Crystal	Space group	Functional	Result
CaHf4Al2GaSi2	Cm, no. 8	ML-DFT-r2SCAN	formation energy -0.59 eV/atom
Ca4(BH4)Br7	P3m1	ML-r²SCAN+rVV10	bulk modulus 20.6 GPa